Estimated by a model fitted to DFT

formula & symmetry & case & functional & E_bind for neutral defects (positive if bound) [eV] \\
\hline
monoclinic hafnium oxide & #14 & Cu-Te pair (Cu(i)–Te(O)) & ML-predicted HSE & 0.78 \\